Surrogate-model predictions

GeO2 (space group P3121), Lu interstitial, q = +3, α-quartz; estimated HSE06; hopping barrier for long-range diffusion: 0.65 eV